Estimated by a model fitted to DFT

Q: What does surrogate HSE06 give for Ti on Zr's site next to interstitial K in monoclinic ZrO2?
A: The stabilization energy of the pair in Ti_Zr(0) + K_i(+1) → Ti_Zr–K_i(+1) is 0.4 eV.

Task: estimate the ML-estimated HSE06 result for a complex of gallium in place of one oxygen atom and substitutional lanthanum on the indium sublattice in InGaZnO4 (P2/m) (an ordered alloy) (remark: shallow levels aren't counted).
Answer: thermodynamic 0/-1 level above the valence band 2.67 eV